Surrogate-model predictions

GaN, Sc_int [+3], wurtzite by ML-estimated r2SCAN -> long-range migration barrier 1.53 eV
polar orthorhombic HfO2, complex of one W atom in place of a host Hf atom and Be on the Hf sublattice at nearest-neighbour separation by ML-HSE06 (remark: shallow levels aren't counted) -> location of ε(-2/-3) above the valence band edge 5.1 eV